formula  symmetry  case  method  ionization energy [eV]
BaTiSi2O7(101) surface  I4/m, #87  from the bulk band edges  ML-r2SCAN+U  6.90
Te2SO7(110) surface  Pmn21, #31  from the bulk band edges  ML-r2SCAN+rVV10  7.73
TeO3(001) surface  Pnna, #52  from the bulk band edges  ML-hybrid DFT (HSE06)  10.39
Ca2CoNbO6(100) surface  P21/c, #14  from the bulk band edges  ML-DFT (r2SCAN)  6.53
Sr2Ca2YCo2Si2O12(010) surface  P-1, #2  from the bulk band edges  ML-hybrid DFT (HSE06)  5.70
LaAlO3(011) surface  Cmcm, #63  from the bulk band edges  ML-hybrid DFT (HSE06)  7.27
SnGe2Si  I-42d  (110) surface, from the bulk band edges  ML-hybrid DFT (HSE06)  4.85
CuMn2AlO6(010) surface  P1, #1  from the bulk band edges  ML-r2SCAN+U  5.81
BaMg4Te5(100) surface  P213, #198  from the bulk band edges  ML-DFT (r2SCAN)  5.51
Zr3O3N2(010) surface  Cmc21, #36  from the bulk band edges  ML-hybrid DFT (HSE06)  7.00
Ba3Si4P6(10-1) surface  P21/m, #11  from the bulk band edges  ML-hybrid DFT (HSE06)  3.04
NbBO4(100) surface  I-4, #82  from the bulk band edges  ML-r2SCAN+rVV10  9.47